Surrogate-model predictions

We ran estimated DFT-HSE06 on the K–Cu complex ($\mathrm{K_{i}}$–$\mathrm{Cu_{i}}$) in α-quartz SiO$_2$ (remark: shallow levels aren't counted) and found that its (2+/0) thermodynamic transition level below the conduction band edge is 3.35 eV.